# Approximate values from a learned model for materials that may not exist (not first-principles results)

- SrCu4TiO(PO4)4 (P4212): ML-r²SCAN distance to the next valence band of its spin 0.000 eV
- SrSc2Zr9 (I4/m): ML-r²SCAN daylight through a 10 nm film 24.0 %
- CaTaV2O6 (P1): ML-r2SCAN+U estimated band gap with spin-orbit coupling 0.61 eV
- Tb9Ge2P9 (P4mm): ML-r2SCAN+rVV10 Young's modulus 151 GPa
- ThPa2O6 (P-3m1): ML-r²SCAN interband ε2 (2 eV) 0.86
- BaZn2O3 (Immm), Al atom occupying a Zn lattice site (Al_Zn): ML-HSE (remark: further charges may be stable) transition level below conduction band (+1/0) 0.00 eV
- Bi11S18 (P1): ML-r2SCAN+rVV10 Debye temperature 174 K
- Ta5N3 (Cmc21): ML-r²SCAN interband ε2 (3 eV) 16.4
- MnMoO3F2 (P21/m): ML-r2SCAN and HSE06 ionic permittivity 10.8
- Se14H12ClSbO2 (P-1): ML-r2SCAN+rVV10 distance to the next valence band 0.014 eV
- TiWMnFe (F-43m): ML-r²SCAN least unscreened plasma energy over polarisations 3.66 eV
- KGdOsO4 (Pnma): ML-r²SCAN lead of parallel spins over the best other order -10 meV per magnetic atom